Estimated by a model fitted to DFT

We ran ML-predicted r2SCAN+rVV10 on MnPt(101) [P4/mmm]/Ti3AlC2(0001) [P6_3/mmc] and found that its work of separation W_sep is 4.25 J m-2.
We ran ML-predicted r2SCAN+rVV10 on Cs2P3(001) [Fmmm]/GdAlO3(110) [Pnma] and found that its work of separation W_sep is 0.48 J m-2.
We ran ML-predicted r2SCAN+rVV10 on SrZrN2(10-14) [R-3m]/Li2S(110) [Fm-3m] and found that its work of separation W_sep is 0.6 J m-2.
When Y5Ge3(0001) [P6_3/mcm]/Co(111) [Fm-3m] is calculated with ML-predicted r2SCAN+rVV10, the work of separation W_sep is 2.93 J m-2.
When GeTe(110) [Fm-3m]/BaTiO3(210) [P4mm] is calculated with ML-predicted r2SCAN+rVV10, the work of separation W_sep is 0.79 J m-2.
When PdSi(101) [Pnma]/TiAl(101) [P4/mmm] is calculated with ML-predicted r2SCAN+rVV10, the work of separation W_sep is 3.05 J m-2.
We ran ML-predicted r2SCAN+rVV10 on Pnma Ni2Si(001) on P3121 AlPO4(10-10) (remark: this method failed a lab check: work of separation) and found that its work of separation W_sep is 0.83 J m-2.
When CoSn2(100) [I4/mcm]/Cu3Ge(001) [Pmmn] is calculated with ML-predicted r2SCAN+rVV10, the work of separation W_sep is 1.67 J m-2.
We ran ML-predicted r2SCAN+rVV10 on ScGe2(010) [Cmcm]/Sr3P4(100) [Fdd2] (remark: this method failed a lab check: work of separation) and found that its work of separation W_sep is 1.37 J m-2.
We ran ML-predicted r2SCAN+rVV10 on Zr5Al3C(0001) [P6_3/mcm]/AuSn(0001) [P6_3/mmc] and found that its work of separation W_sep is 3.12 J m-2.
When Ag(100) [Fm-3m]/TlF3(010) [Pnma] is calculated with ML-predicted r2SCAN+rVV10 (remark: this method failed a lab check: work of separation), the work of separation W_sep is 1.6 J m-2.
When Immm V3B4(001) on Pm-3m ThTe(110) is calculated with ML-predicted r2SCAN+rVV10, the work of separation W_sep is 2.71 J m-2.
We ran ML-predicted r2SCAN+rVV10 on Be(0001) on top of PbF2(111) (fluorite structure) (remark: this method failed a lab check: a work of adhesion's change between two substrates) and found that its work of separation W_sep is 0.82 J m-2.
We ran ML-predicted r2SCAN+rVV10 on I4/mcm Mo5Ge3(101) on I4/mmm TiAl3(112) and found that its work of separation W_sep is 3.42 J m-2.
When Zr(10-10) [P6_3/mmc]/ThSiO4(110) [I4_1/amd] is calculated with ML-predicted r2SCAN+rVV10 (remark: this method failed a lab check: work of separation), the work of separation W_sep is 2.01 J m-2.
We ran ML-predicted r2SCAN+rVV10 on P4/mmm CuAu(101) on P-3m1 TiSe2(0001) and found that its work of separation W_sep is 0.89 J m-2.